Pnma BaBr2(001)/Pca21 PtGeSe(010) junction by ML-r2SCAN+rVV10 => minimum distance across the interface d_min 3.00 angstrom
F-43m ZrCoBi(110)/I-42d ZnSnAs2(110) junction by ML-r2SCAN+rVV10 => minimum distance across the interface d_min 2.34 angstrom
P-4m2 AlInP2(001) [zincblende (100)] on P63mc CdS(10-10) by ML-r2SCAN+rVV10 => minimum distance across the interface d_min 2.50 angstrom
P63/mmc Be(10-10)/Fm-3m Al(111) junction by ML-r2SCAN+rVV10 => minimum distance across the interface d_min 2.33 angstrom
Fm-3m KF(100)/Pmn21 Te2SO7(110) junction by ML-r2SCAN+rVV10 => minimum distance across the interface d_min 2.23 angstrom
P-3m1 ZrTe2(0001)/P42/mmc PtS(110) junction, coincidence cell 2 by ML-r2SCAN+rVV10 => minimum distance across the interface d_min 2.67 angstrom
Pnma Ir2Si(001)/R-3c Al2O3(01-12) junction, coincidence cell 2 by ML-r2SCAN+rVV10 => minimum distance across the interface d_min 1.76 angstrom
Pnma TiSi(001)/Pm-3m TbZn(111) junction by ML-r2SCAN+rVV10 => minimum distance across the interface d_min 2.50 angstrom
P21/m Pt6Si5(001) on I41/amd ScVO4(101) by ML-r2SCAN+rVV10 => minimum distance across the interface d_min 1.71 angstrom
P63/mmc Ru2B3(10-10)/P21/m TaSe3(001) junction by ML-r2SCAN+rVV10 => minimum distance across the interface d_min 1.93 angstrom
I4/m Ti5Te4(100)/I-4 Cu2ZnSnS4(100) junction by ML-r2SCAN+rVV10 => minimum distance across the interface d_min 2.37 angstrom
Fm-3m SrSe(100)/F-43m ZnTe(110) junction by ML-r2SCAN+rVV10 => minimum distance across the interface d_min 2.56 angstrom
P63mc MgTe(10-10)/P-3m1 ZrSe2(0001) junction by ML-r2SCAN+rVV10 => minimum distance across the interface d_min 2.94 angstrom
P63/mmc NiSb(10-10)/P4/mmm TaRu(101) junction by ML-r2SCAN+rVV10 => minimum distance across the interface d_min 2.55 angstrom
Pm-3m TmIn3(110) on I4/mmm OsSi2(001) by ML-r2SCAN+rVV10 => minimum distance across the interface d_min 2.65 angstrom
C2/m Nb6C5(11-1)/R-3m RbLuS2(10-14) junction by ML-r2SCAN+rVV10 => minimum distance across the interface d_min 2.44 angstrom
R-3 Zn2SiO4(11-20)/P42/mnm SnO2(100) junction by ML-r2SCAN+rVV10 => minimum distance across the interface d_min 1.89 angstrom
Pm-3m LaSn3(110) on F-43m BeTe(110) by ML-r2SCAN+rVV10 => minimum distance across the interface d_min 2.56 angstrom
Pnma Ni2Si(101) on Pnma YF3(010) by ML-r2SCAN+rVV10 => minimum distance across the interface d_min 1.95 angstrom
Im-3m Na(100) on F-43m ZnS(100) by ML-r2SCAN+rVV10 => minimum distance across the interface d_min 2.70 angstrom
P-3m1 BaMg2Bi2(0001)/P-421m BaS3(100) junction by ML-r2SCAN+rVV10 => minimum distance across the interface d_min 2.39 angstrom
P42/mnm RuO2(101) on Imm2 Cu2GeTe3(121) by ML-r2SCAN+rVV10 => minimum distance across the interface d_min 1.83 angstrom
Ibam SiS2(100)/R-3c AlF3(10-11) junction, coincidence cell 3 by ML-r2SCAN+rVV10 => minimum distance across the interface d_min 2.63 angstrom
Pnma Na2S5(110)/P-3m1 MgCl2(0001) junction by ML-r2SCAN+rVV10 => minimum distance across the interface d_min 3.04 angstrom